Estimates, from a fitted model

Columns: ML-estimated electrical resistivity ρ [μΩ cm]; ML-estimated formation enthalpy [eV/atom]; ML-estimated Debye characteristic temperature [kelvins]; ML-estimated melting point [kelvin]
Pm$\bar{3}$m AlIr$_{3}$ | 35.0 -0.47 330 2100
La$_{2.88}$Zr$_{0.12}$Ni$_{2}$B$_{2}$P$_{2.92}$ | 90 -1.12 330 1800
Mo$_{0.1}$W$_{0.9}$ | 6.8 -0.02 390 3300
P2$_{1}$3 NiAs$_{0.5}$Ge$_{0.5}$Se | 63 -0.36 300 1100
CaPSi3 | 69 -0.45 500 1300
Sb2C | 95 0.43 240 990
Mn$_{7}$Ce$_{3}$ | 194 -0.15 240 1200
Ta$_{2}$RhMn$_{4}$Ge$_{2}$ | 204 -0.36 360 1700
AlGdGe14 | 93 -0.11 310 910
Pr$_{2}$Zn$_{3}$Mn$_{6}$ | 110 -0.18 280 1200
Cu$_{3}$Sb | 19.3 -0.03 260 1000
Er$_{0.6}$Dy$_{0.4}$Si | 50 -0.87 350 2100
TaGeAs | 196 -0.46 390 1800
SbNiTe5 | 56 -0.15 170 840
Ba$_{3}$Sm$_{3}$Al$_{12}$Fe$_{9}$Ge$_{7}$ | 182 -0.46 340 1500
FeCoPO | 144 -1.03 520 1500
Zr$_{2}$GeC | 37.7 -0.96 470 2400
SrEr$_{2}$Mn$_{2}$Sb$_{2}$Pd$_{2}$ | 130 -0.83 220 1500
BaSi3 | 100 -0.35 340 1300
HfIn2 | 41.7 -0.27 240 1400
Pm-3m Re0.43W0.57O3 | 28.2 -1.88 380 1700
TbCoPO | 143 -2.12 380 1800
Ti$_{3}$NiC$_{4}$ | 81 -0.66 790 2300
LiAs$_{12}$Os$_{4}$ | 449 -0.29 350 1500